Estimated by a model fitted to DFT

1. beta-silicon nitride, pair made of a Hf-on-Si substitution and a Na-on-Si substitution: ML-predicted HSE06 (remark: shallow levels aren't counted) transition level ε(0/−) measured from the VBM 0.93 eV
2. InGaZnO4 (IGZO) (space group P2/m), pair made of a Sn-on-In substitution and a Ta-on-Ga substitution, chemically ordered alloy: surrogate HSE06 pairing energy (positive = bound) for Sn_In (q = +1) + Ta_Ga (q = +2) -> (Sn_In-Ta_Ga) (q = +3) -0.5 eV
3. diamond-cubic carbon, vacancy-mediated Bi diffusion on the C sublattice, neutral: ML-HSE06 migration barrier 10.94 eV
4. ordered Hf0.5Zr0.5O2 (space group Pc), pair made of a Sc-on-Hf substitution and Co in an interstitial position, chemically ordered alloy: ML-HSE06 pairing energy (positive = bound) for Sc_Hf (q = -1) + Co_i (q = +4) -> (Sc_Hf-Co_i) (q = +3) 1.18 eV
5. cubic scandium(III) oxide, pair made of a Be-on-Sc substitution and a Na-on-Sc substitution: surrogate HSE06 pairing energy (positive = bound) for Be_Sc (q = -1) + Na_Sc (q = 0) -> (Be_Sc-Na_Sc) (q = -1) 1.4 eV
6. alpha-aluminium oxide (space group R-3c), pair made of a Cl-on-O substitution and a Mo-on-Al substitution: surrogate HSE06 pairing energy (positive = bound) for Cl_O (q = +1) + Mo_Al (q = -2) -> (Cl_O-Mo_Al) (q = -1) 1.83 eV
7. alpha-quartz germanium oxide (space group P3_121), pair made of a Cu-on-Ge substitution and a missing Ge atom: estimated HSE06 (remark: shallow levels aren't counted) transition level ε(+/0) measured from the VBM 1.01 eV
8. wurtzite AlN (space group P63mc), C on N's site next to Cl on N's site: surrogate HSE06 pairing energy (positive = bound) for EF at the CBM 0.32 eV
9. 2H-tungsten disulphide, pair made of a C-on-S substitution and a Ca-on-W substitution: estimated HSE06 pairing energy (positive = bound) for neutral pair from neutral constituents 1.23 eV
10. monoclinic zirconium oxide (space group P2_1/c), pair made of Co in an interstitial position and vanadium in an interstitial position: estimated HSE06 (remark: shallow levels aren't counted) transition level ε(3+/2+) measured from the VBM 2.84 eV
11. GaP (space group F-43m), Mn migration by the interstitial mechanism, zinc-blende, charge +1: ML-predicted r2SCAN migration barrier 0.54 eV
12. wurtzite gallium(III) nitride, pair made of an Al-on-Ga substitution and a Hf-on-Ga substitution: surrogate HSE06 pairing energy (positive = bound) for EF at the CBM 0.02 eV
13. wurtzite beryllia, Se_i diffusion, neutral: estimated r2SCAN migration barrier 1.49 eV
14. h-boron nitride (space group P6_3/mmc), pair made of a Sr-on-B substitution and a missing N atom: estimated HSE06 (remark: shallow levels aren't counted) transition level ε(2+/+) measured from the VBM 0.12 eV
15. 4H-silicon carbide, vacancy-mediated O diffusion on the Si sublattice, -1 charge state: estimated r2SCAN migration barrier 5.13 eV
16. zinc-blende ZnS, Pt_i diffusion, +2 charge state: ML-estimated r2SCAN migration barrier 0.97 eV